Machine-learning estimates, not calculations

{"formula": "β-Si3N4", "case": "Fe replacing a Si atom paired with Sr at a Si site", "xc": "ML-HSE06", "binding energy (positive if they attract) (Fe_Si(-2) + Sr_Si(-2) → Fe_Si–Sr_Si(-4)) [eV]": -1.64}
{"formula": "MgO", "case": "Cr interstitial paired with a vanadium interstitial", "xc": "ML-estimated HSE", "pairing energy (energy released on pairing) for (Crᵢ–vanadiumᵢ)× from Crᵢ× + vanadiumᵢ× [eV]": 1.08}
{"formula": "α-Al2O3", "sg": "R-3c", "case": "La on Al's site next to interstitial Co", "xc": "ML-HSE06", "remark": "shallow levels aren't counted", "thermodynamic charge transition level (+1/0) from the valence band [eV]": 6.55}
{"formula": "wurtzite AlN", "sg": "P63mc", "case": "C_Al-S_N pair", "xc": "ML-estimated HSE06", "remark": "shallow levels aren't counted", "-2/-3 thermodynamic level (from VBM) [eV]": 5.47}
{"formula": "hexagonal GaN", "case": "complex of As on the Ga site and a Ti_Ga substitution", "xc": "ML-HSE06", "defect-pair binding energy for As_Ga(0) + Ti_Ga(+1) → As_Ga–Ti_Ga(+1) [eV]": 0.4}
{"formula": "cubic BN", "case": "vanadium interstitial next to boron-site manganese", "xc": "ML-predicted DFT-HSE06", "binding energy (neutral defects, positive means attraction) [eV]": 4.08}
{"formula": "4H-SiC", "sg": "P63mc", "case": "first-neighbour pair formed by substitutional B on the C site and substitutional Li on the C site", "xc": "ML-HSE06", "remark": "shallow levels aren't counted", "+1/0 charge-state transition energy above the VBM [eV]": 0.98}
{"formula": "hafnon, HfSiO4", "case": "Ta occupying one Hf site directly beside the Cu_i defect", "xc": "ML-predicted HSE06", "binding energy for Ta_Hf(+1) + Cu_i(+2) → Ta_Hf–Cu_i(+3) [eV]": -0.64}
{"formula": "TiO2", "sg": "I41/amd", "case": "0 state of Pd in interstitial configuration, anatase", "xc": "ML-predicted r2SCAN", "migration barrier [eV]": 0.84}
{"formula": "zinc-blende InP", "case": "one Ba atom in place of a host In atom with Re on the In sublattice as its nearest neighbour", "xc": "ML-predicted HSE06", "neutral-state association energy [eV]": 1.3}
{"formula": "SnO2", "sg": "P42/mnm", "case": "interstitially diffusing S carrying total charge 0, rutile", "xc": "surrogate r2SCAN", "migration enthalpy [eV]": 0.71}
{"formula": "orthorhombic YF3", "case": "Ga interstitial with charge +3", "xc": "estimated r2SCAN", "long-range migration barrier [eV]": 1.66}